Predictions of a model fitted to DFT for possibly hypothetical materials

[ML-DFT (r2SCAN)] Mg2TaO4 (I4/mmm), (211) surface: surface energy per unit area = 0.77 J m-2
[ML-DFT (r2SCAN)] Al2AsRuS3 (P1), As and S on each other's sites, charge: 0: E_f (close antisite pair) = 0.32 eV
[ML-r²SCAN+rVV10] Au(001) on top of AlN(10−10) (remark: this method failed a lab check): ideal work of separation (W_sep) = 1.90 J m-2
[ML-hybrid DFT (HSE06)] CIr2Mo3S12 (P-1): predicted band-gap energy = 1.36 eV
[ML-RPBE] AgGe5(131) surface (Cmmm): RPBE adsorption energy of O = 0.16 eV
[ML-DFT (r2SCAN)] HfMo2 on c-BN(001): γ_int = 3.27 J m-2
[ML-r²SCAN+rVV10] Dy3Ge2N3Ni (P-62m) (remark: 4f levels left out): predicted band-gap energy = 0.00 eV
[ML-DFT (r2SCAN)] Ba2BiO6Y (P21/c): electronic contribution to the dielectric constant = 4.39
[ML-DFT (r2SCAN)] stack with a mixed oxide of tin (75%) and sodium (25%) between amorphous SiO2 and amorphous HfO2 (remark: a learned potential made the glass; this method failed a lab check; the HfO2 is largely crystalline): gate threshold voltage shift = -0.449 V
[ML-DFT (r2SCAN)] interface between V3Si and GaN(000-1): γ_int = 0.95 J m-2
[ML-DFT (r2SCAN)] Al2Te5 (C2/m), (110) surface: VBM depth below vacuum = 5.17 eV
[ML-r²SCAN+rVV10] TiO2-Bi2O3 glass (molar ratio 77.3:22.7) (remark: a learned potential made the glass): energy of formation ΔEf = -2.68 eV atom⁻¹
[ML-HSE06 + SOC] In0.75Al0.1875Ga0.0625As/InGaP (In content 50%) interface (substrate: InP(001)) (remark: this method failed a lab check): band offset VBM(In0.75Al0.1875Ga0.0625As) − VBM(In0.5Ga0.5P) = 0.23 eV
[ML-hybrid DFT (HSE06)] GaOScTe (P4/nmm): predicted band-gap energy = 0.00 eV
[ML-r²SCANh] Al8AsIn24P31 (R3m): E_f = -0.47 eV atom⁻¹
[ML-DFT (r2SCAN)] Ta2AlC on O-terminated diamond(111): γ_int = -5.46 J m-2
[ML-DFT (r2SCAN)] BaSr3Te4 (P4/nmm): static εr = 11.1
[ML-r²SCAN+rVV10] In8S5Se15Te4 (Fmm2): predicted band-gap energy = 1.16 eV
[ML-DFT (r2SCAN)] Ga3Ir2Nb3 (P-62m): predicted band-gap energy = 0.00 eV
[ML-RPBE] Ac3Al4Ge2O35V9(40-1) surface (C2/m): RPBE adsorption energy of H = -0.44 eV
[ML-r²SCAN+rVV10] FeS6Ta2(010) surface (P1), from the bulk band edges: VBM depth below vacuum = 5.85 eV
[ML-RPBE] Co24Ni5(100) surface (I-43m): E_ads of OH (RPBE) = -0.38 eV
[ML-hybrid DFT (HSE06)] Cd3HgS4 (P-43m), arsenic dopant on a sulfur site (remark: further charges may be stable): (0/+) charge transition level above the VBM = 0.54 eV
[ML-r²SCAN with HSE06's shift] In2O3-ZnO-WO3 glass (molar ratio 32.5:57:10.6) (remark: a learned potential made the glass; this method failed a lab check): predicted optical band gap Eg from the Tauc plot = 2.55 eV